Estimates, from a fitted model

What's the ML-estimated bulk modulus B of KNi$_{3}$B$_{7}$H$_{28}$? It's 14.9 gigapascals.

What's the ML-estimated bulk modulus B of ScP12Ru4? It's 174 gigapascals.